Estimates for ideal, clean interfaces

With ML-r²SCAN+rVV10, we obtain for I4/mmm WSi2(101) on Pbam Ru5Si3(110) a work of separation of 4.31 J/m^2. With ML-r²SCAN+rVV10, we obtain for Pca2₁ CoAsS(010) with a Pm3̄m YZn(100) overlayer (remark: this method failed a lab check: work of separation) a work of separation of 2.9 J/m^2. Calculations on Pnma CsPbBr₃(010) with a Pnma FeB(210) overlayer with ML-r²SCAN+rVV10 (remark: this method failed a lab check: work of separation) yield a work of separation of 0.74 J/m^2. With ML-r²SCAN+rVV10, we obtain for F-43m InSb(111)A on P3121 GaPO4(0001) a work of separation of 1.48 J/m^2. Calculations on Fm3̄m PbF₂(111) with a P2₁/m MoTe₂(001) overlayer with ML-r²SCAN+rVV10 (remark: this method failed a lab check: work of separation) yield a work of separation of 0.26 J/m^2. With ML-r²SCAN+rVV10, we obtain for Pnma Cr3C(011) on P63/mmc Mg(0001) a work of separation of 2.8 J/m^2. With ML-r²SCAN+rVV10, we obtain for P6/mmm SrPd5(10-10) on P-3m1 ZrTe2(0001) a work of separation of 1.42 J/m^2. Calculations on Cmcm BaPd(010) with a Pm3̄m CoGa(110) overlayer with ML-r²SCAN+rVV10 yield a work of separation of 1.39 J/m^2. With ML-r²SCAN+rVV10, we obtain for Hf(0001) on Y-ended YB2(11−21) (aluminium diboride structure) (remark: this method has passed no lab check, and failed one on pairs that react) a work of separation of 2.36 J/m^2. With ML-r²SCAN+rVV10, we obtain for Al(001) on YB-ended YB2(11−21) (aluminium diboride structure) (remark: this method has passed no lab check, and failed one on pairs that react) a work of separation of 2.51 J/m^2. With ML-r²SCAN+rVV10, we obtain for Pbcn Rh₂S₃(100) with a Fm3̄m ErAs(100) overlayer (remark: this method failed a lab check: work of separation) a work of separation of 1.26 J/m^2. Calculations on I4/mmm In(110) on Im-3m Ta(110) with ML-r²SCAN+rVV10 yield a work of separation of 2.66 J/m^2. With ML-r²SCAN+rVV10, we obtain for a film of Sb(0001) on MgWO₄(1̄11) (remark: this method failed a lab check: a work of adhesion's change between two substrates) a work of separation of 0.29 J/m^2. With ML-r²SCAN+rVV10, we obtain for R-3m KYS2(10-14) on Fm-3m SnTe(110) a work of separation of 0.47 J/m^2. Calculations on P3̄m1 BaMg₂Bi₂(101̄1) with an I4/mcm W₅Si₃(100) overlayer with ML-r²SCAN+rVV10 (remark: this method failed a lab check: work of separation) yield a work of separation of 1.42 J/m^2. Calculations on Pm3̄m KMgF₃(110) with a Pm3̄m TbMg(100) overlayer with ML-r²SCAN+rVV10 (remark: this method failed a lab check: work of separation) yield a work of separation of 1.09 J/m^2. Calculations on P42/mnm FeGa3(001) on Fm-3m CaTe(100) with ML-r²SCAN+rVV10 yield a work of separation of 0.64 J/m^2. Calculations on C2/m AlNbO₄(001) with a P6₃mc ZnS(101̄0) overlayer with ML-r²SCAN+rVV10 yield a work of separation of 0.55 J/m^2. Calculations on I4mm BaSrTi₂O₆(110) [perovskite (100)] with an Aem2 Bi₂TeO₅(100) overlayer with ML-r²SCAN+rVV10 yield a work of separation of 1.23 J/m^2. With ML-r²SCAN+rVV10, we obtain for Pnnm Pd2B(101) on R-3m Sr3V2O8(01-12) (remark: this method failed a lab check: work of separation) a work of separation of 0.67 J/m^2. With ML-r²SCAN+rVV10, we obtain for P6₄22 TaSi₂(101̄0) with a Fm3̄m Co₂FeGa(100) overlayer a work of separation of 4.52 J/m^2. With ML-r²SCAN+rVV10, we obtain for Pnna GeAsSe(001) with a R3̄m RbTbSe₂(0001) overlayer a work of separation of 0.26 J/m^2. With ML-r²SCAN+rVV10, we obtain for C2/m As2Te3(001) on Pmn21 Cu2ZnSiS4(010) a work of separation of 0.33 J/m^2. Calculations on Fm3̄m BaSe(100) with a Fm3̄m NdSe(100) overlayer with ML-r²SCAN+rVV10 (remark: this method failed a lab check: work of separation) yield a work of separation of 0.49 J/m^2.